Calculated results with some random noise added

## monoclinic HfO2 (P21/c), nearest-neighbour pair of W at a site normally held by Hf and the Lu-on-Hf substitution
approximate HSE06 results
complex binding energy, Lu_Hf(-1) + W_Hf(+1) → Lu_Hf–W_Hf(0): 0.57 eV

## wurtzite GaN, nearest-neighbour configuration of substitutional Fe on the Ga site and the Ga interstitial
approximate HSE06 results
remark: Fe_Ga–Ga_i(+2) has rearranged away from the named sites
binding energy for Fe_Ga(0) + Ga_i(+2) → Fe_Ga–Ga_i(+2): 3.67 eV